crystal	symmetry	system	method	remark	result
(100) C15H12ClN3O surface	P-1, triclinic	-	ML-r2SCAN	-	surface energy 0.06 J/m²
K (110)/ZrO2 (001) (tetragonal zirconia type) interface	-	-	ML-r²SCAN+rVV10 with HSE06 band edges	-	electron barrier 0.46 eV
Pbam Ca2SnO4 (010)/F-43m InP (111)B interface	-	-	ML-r²SCAN+rVV10 with HSE06 band edges	-	valence offset (film less substrate) -2.16 eV
N2 Sr1 Th1	I41/amd, tetragonal	-	ML-r2SCAN	-	mean electron mass 0.40 electron masses
LiPtH3	Pm-3m	(100) surface	ML-r2SCAN	-	surface energy 0.54 J/m²
P42/mnm RuO2 (100) deposited on P-4m2 AlInP2 (112) [zincblende (110)], coincidence cell 3	-	-	ML-r²SCAN+rVV10	this method failed a lab check	work of separation 2.05 J/m²
Al1 Co1 O6 Y2	P21/c, monoclinic	-	ML-r²SCAN+U and HSE06	-	static permittivity 14.9
P2/c ZnWO4 (010) deposited on Cmcm CaSO4 (001), coincidence cell 2	-	-	ML-r²SCAN+rVV10	this method failed a lab check	work of separation 0.49 J/m²
Ag4 Ca5 Si1	Pna21, orthorhombic	-	ML-r2SCAN	-	plasma frequency 2.88 eV
Mn2CuAg3Sn2S8	I-42m	-	ML-HSE06 with spin-orbit coupling where it matters, averaged at 300 K, over all directions	-	mean hole mass in HSE06 1.40 mₑ
Ni4TaNb4Sb3O24	Cmm2	-	ML-r²SCAN+U	-	energy of formation -2.24 eV per atom
ZnCdSe (50% Zn)/GaAs heterojunction, pseudomorphic on InP(001)	-	-	ML-HSE06+SOC	this method failed a lab check	hole barrier from the first layer into the second -0.98 eV